Estimated by a model fitted to DFT

estimated r2SCAN+rVV10 predicts that Ni3Si(111) on top of BaF2(110) (remark: this method failed a lab check: work of separation) has a W_sep of 0.47 J m⁻².
estimated r2SCAN+rVV10 predicts that Hf(0001) in contact with berlinite-type AlPO4(10−12) (remark: this method failed a lab check: a work of adhesion's change between two substrates) has a W_sep of 1.92 J m⁻².
estimated r2SCAN+rVV10 gives GaAs(110) on top of LaCuOS(102) a W_sep of 0.84 J m⁻².
estimated r2SCAN+rVV10 predicts that TiAlN2(110) [rock salt (100)] on top of cubic CdS(100) (remark: this method failed a lab check: work of separation) has a W_sep of 1.08 J m⁻².